{"formula": "amorphous SiO2/HfO2 with a mixed-oxide dipole layer (50% Mg, 50% Li)", "xc": "ML-DFT (r2SCAN)", "remark": "a learned potential made the glass; this method failed a lab check; the HfO2 is largely crystalline", "threshold shift [V]": -0.648}
{"formula": "Au3Pd on Al2O3", "xc": "ML-DFT (r2SCAN)", "remark": "a learned potential made the glass; this method failed a lab check", "effective work function [eV]": 5.13}
{"formula": "NdAs7O19", "sg": "P1", "case": "temperature: 300", "xc": "ML-DFT (r2SCAN)", "mean lattice thermal conductivity with one isotope of each element at 300 K by the Boltzmann equation in r2SCAN [W/(m K)]": 2.99}
{"formula": "a-Fe56P28Si16", "xc": "ML-DFT (r2SCAN)", "remark": "a learned potential made the glass", "density [g/cm³]": 6.22}
{"formula": "amorphous SiO2/HfO2 with an oxide layer of 50% Ba and 50% Mo", "xc": "ML-DFT (r2SCAN)", "remark": "a learned potential made the glass; this method failed a lab check; the HfO2 is largely crystalline", "threshold shift [V]": -0.851}
{"formula": "a-La2O3-Al2O3-SiO2-Ta2O5 (molar ratio 29.4:23.5:31.9:15.1)", "xc": "an ML model of a learned potential", "density [g/cm³]": 5.22}
{"formula": "WO3 (tungsten oxide)", "sg": "Pnma", "case": "(010) slab", "xc": "ML-DFT (r2SCAN)", "ionization potential [eV]": 8.47}
{"formula": "Bi2Te3(0001) covered by SrHfO3(010)", "xc": "ML-r2SCAN+rVV10", "remark": "this method failed a lab check", "work of separation [J/m²]": 0.43}